74GeO2·26WO3 glass
functional: ML-r2SCAN+rVV10
remark: a learned potential made the glass
Young's modulus E: 39.5 GPa